Predictions of a model fitted to DFT (not calculations):

Calculations on Fm-3m TaC(100) on Pm-3m TlBr(110), fit 2 with ML-r²SCAN+rVV10 with HSE06 band edges (remark: this method failed a lab check) yield an n-type Schottky barrier height of -0.27 eV. With ML-r²SCAN+rVV10 with HSE06 band edges, we obtain for cubic Al(100)/hexagonal Sr3GaN3(0001) (remark: this method failed a lab check) an n-type Schottky barrier height of -0.54 eV. Calculations on Pm-3m Ni3Si(110) on P63/mmc MnTe(10-12) with ML-r²SCAN+rVV10 with HSE06 band edges (remark: this method failed a lab check) yield an n-type Schottky barrier height of 0.74 eV. Calculations on tetragonal La2BiO2(101)/tetragonal PbTiO3(100) with ML-r²SCAN+rVV10 with HSE06 band edges (remark: this method failed a lab check) yield an n-type Schottky barrier height of 0.23 eV. Calculations on hexagonal WN(10-12)/monoclinic ZrO2(111) with ML-r²SCAN+rVV10 with HSE06 band edges (remark: this method failed a lab check) yield an n-type Schottky barrier height of 1.18 eV. With ML-r²SCAN+rVV10 with HSE06 band edges, we obtain for cubic PrH2(111)/tetragonal CuGaSe2(101) (remark: this method failed a lab check; 4f levels left out) an n-type Schottky barrier height of 0.19 eV. With ML-r²SCAN+rVV10 with HSE06 band edges, we obtain for cubic FeCo(110)/hexagonal KSnAs(10-10) (remark: this method failed a lab check) an n-type Schottky barrier height of 0.92 eV. With ML-r²SCAN+rVV10 with HSE06 band edges, we obtain for Pm-3m NiAl(110) on F-43m AlP(110) (remark: this method failed a lab check) an n-type Schottky barrier height of 0.52 eV. Calculations on cubic TbAs(100)/cubic BeS(110) with ML-r²SCAN+rVV10 with HSE06 band edges (remark: this method failed a lab check; 4f levels left out) yield an n-type Schottky barrier height of 1.38 eV. Calculations on Pm-3m NdZn(110) on F-43m CdS(111)A with ML-r²SCAN+rVV10 with HSE06 band edges (remark: this method failed a lab check; 4f levels left out) yield an n-type Schottky barrier height of 0.01 eV. With ML-r²SCAN+rVV10 with HSE06 band edges, we obtain for C2/m CuAl(10-1) on P21/m TiS3(001) (remark: this method failed a lab check) an n-type Schottky barrier height of 0.25 eV. Calculations on monoclinic Pd7Se2(001)/orthorhombic ZnSiN2(100) with ML-r²SCAN+rVV10 with HSE06 band edges (remark: this method failed a lab check) yield an n-type Schottky barrier height of 2.84 eV. Calculations on cubic Ag(111)/hexagonal Mg3BN3(10-10) with ML-r²SCAN+rVV10 with HSE06 band edges (remark: this method failed a lab check) yield an n-type Schottky barrier height of 1.26 eV. Calculations on cubic FeCo(110)/monoclinic ZnSiO3(100) with ML-r²SCAN+rVV10 with HSE06 band edges (remark: this method failed a lab check) yield an n-type Schottky barrier height of 2.03 eV. With ML-r²SCAN+rVV10 with HSE06 band edges, we obtain for cubic Ta(100)/cubic MgO(100), coincidence cell 2 (remark: this method failed a lab check) an n-type Schottky barrier height of 1.93 eV. With ML-r²SCAN+rVV10 with HSE06 band edges, we obtain for hexagonal Co(10-10)/orthorhombic CaTiO3(001) (remark: this method failed a lab check) an n-type Schottky barrier height of 0.30 eV. Calculations on cubic Pd(111)/orthorhombic Ba2ZnBi2(010) with ML-r²SCAN+rVV10 with HSE06 band edges (remark: this method failed a lab check) yield an n-type Schottky barrier height of 0.13 eV. Calculations on cubic Au(111)/tetragonal AgGaTe2(110) with ML-r²SCAN+rVV10 with HSE06 band edges (remark: this method failed a lab check) yield an n-type Schottky barrier height of 0.53 eV. Calculations on cubic YSb(100)/tetragonal CdGeAs2(110) with ML-r²SCAN+rVV10 with HSE06 band edges (remark: this method failed a lab check) yield an n-type Schottky barrier height of 0.04 eV. With ML-r²SCAN+rVV10 with HSE06 band edges, we obtain for Pnnm Zr2Se(100) on F-43m InSb(110) (remark: this method failed a lab check) an n-type Schottky barrier height of -0.20 eV. With ML-r²SCAN+rVV10 with HSE06 band edges, we obtain for cubic V3Sn(111)/rhombohedral InSe(0001) (remark: this method failed a lab check) an n-type Schottky barrier height of 0.74 eV. Calculations on hexagonal ScB2(0001)/HfO2(100) (Pca2_1) with ML-r²SCAN+rVV10 with HSE06 band edges (remark: this method failed a lab check) yield an n-type Schottky barrier height of 1.24 eV. Calculations on hexagonal Pd2Ge(10-10)/cubic TiNiSn(110) with ML-r²SCAN+rVV10 with HSE06 band edges (remark: this method failed a lab check) yield an n-type Schottky barrier height of 0.10 eV. Calculations on trigonal Zr5Te6(11-20)/tetragonal Ba2HfS4(001) with ML-r²SCAN+rVV10 with HSE06 band edges (remark: this method failed a lab check) yield an n-type Schottky barrier height of -0.68 eV.